Calculated results with some random noise added

When the complex formed by Li incorporated on the Ga sublattice and N incorporated on the O sublattice (Li_{Ga}–N_{O}) in monoclinic gallium sesquioxide is calculated with approximate HSE06 hybrid DFT, the transition level below conduction band (+2/+1) is 2.44 eV.